Estimates, from a fitted model

Columns: ML-estimated longitudinal sound velocity [km/s]; ML-estimated Debye temperature [K]; ML-estimated linear thermal expansion coefficient [10⁻⁶/K]
AgBaDySe3: 3.61, 210, 15
CCoV2: 7.3, 555, 8
FeNNb2: 6.6, 434, 7.6
Ti0.885C0.1B1.9: 11.6, 1216, 7.1
Mg0.4Mn1.6Y0.44Sn0.55Bi0.01: 4.69, 322, 16
Hf3AlN2: 5.5, 403, 8
Ag2Bi2O5Tl2: 2.56, 160, 15
full-Heusler Ir2MnSi: 4.95, 288, 9